Formula, Method, Remark, Work of separation [J/m²]
bilayer Ca3Cu2O4Br2, ML-r2SCAN+rVV10, this method failed a lab check, 0.301
bilayer Fe3Te4, ML-r2SCAN+rVV10, this method failed a lab check, 0.386
SiTe in bilayer form, ML-r2SCAN+rVV10, this method failed a lab check, 0.300
Hg3SbSe4I in bilayer form, ML-r2SCAN+rVV10, this method failed a lab check, 0.339
MnBi2Te4 in bilayer form, ML-r2SCAN+rVV10, this method failed a lab check, 0.301
bilayer FeAsS3, ML-r2SCAN+rVV10, this method failed a lab check, 0.290
TaAs4Cl in bilayer form, ML-r2SCAN+rVV10, this method failed a lab check, 0.317
AgCN2H3 in bilayer form, ML-r2SCAN+rVV10, this method failed a lab check, 0.357
bilayer HfTeSe4, ML-r2SCAN+rVV10, this method failed a lab check, 0.276
VCl3 in bilayer form, ML-r2SCAN+rVV10, this method failed a lab check, 0.199
CaCl2O4 in bilayer form, ML-r2SCAN+rVV10, this method failed a lab check, 0.309
bilayer TaZr2Se3, ML-r2SCAN+rVV10, this method failed a lab check, 0.462
MoAg2Se4 in bilayer form, ML-r2SCAN+rVV10, this method failed a lab check, 0.290
NiBr2 in bilayer form, ML-r2SCAN+rVV10, this method failed a lab check, 0.220
PbCl2 in bilayer form, ML-r2SCAN+rVV10, this method failed a lab check, 0.254
Bi4Te3Se3 in bilayer form, ML-r2SCAN+rVV10, this method failed a lab check, 0.292
FeC2O2S2 in bilayer form, ML-r2SCAN+rVV10, this method failed a lab check, 0.209
SbOCl in bilayer form, ML-r2SCAN+rVV10, this method failed a lab check, 0.332
CrAsS4 in bilayer form, ML-r2SCAN+rVV10, this method failed a lab check, 0.263
bilayer WNiTe3, ML-r2SCAN+rVV10, this method failed a lab check, 0.353
AuBr in bilayer form, ML-r2SCAN+rVV10, this method failed a lab check, 0.255
Na2Hf(OH)6 in bilayer form, ML-r2SCAN+rVV10, this method failed a lab check, 0.456
LiCrI4O12 in bilayer form, ML-r2SCAN+rVV10, this method failed a lab check, 0.732
TiRhTe4 in bilayer form, ML-r2SCAN+rVV10, this method failed a lab check, 0.415